Estimates, from a fitted model

# ML-estimated highest phonon frequency [cm⁻¹]; ML-estimated formation enthalpy per atom [eV/atom]
I-42m Cu3GeO4 = 704 -1.08
Eu3.9Sc0.1Br6O = 264 -2.58
CuAsCSe = 1387 0.26
CaAl2B2O7 = 1322 -3.18
SnBrO = 604 -1.33
Ag2MnGeS4 = 395 -0.51
Cs2SCl6 = 380 -1.24
LiNdO2 = 552 -3.11
Fe3ScO6 = 698 -2.25
CsWGe2 = 298 -0.08
Li2Zn(WS4)2 = 518 -0.82
Cs2LiMnC6N5.6O0.4 = 2182 -0.28
Re0.85Cl0.15O3 = 1098 -1.51
Sr4ZnC2O6 = 1354 -2.40
NaAuC2N2 = 2203 0.10
CsAgO2 = 648 -0.81
Fe2Ru2O7 = 694 -1.37
Mg(BO3)2·2H2O = 3287 -1.87
NiAgC2 = 1338 0.37
Zn2TaHO5 = 1930 -2.18
Cd5Ag6Sn3Hg2Te16 = 182 -0.26
LuRuO3 = 646 -2.48
rhombohedral I3N (R-3, rhombohedral) = 795 0.35
Ag2HgBr4 = 172 -0.56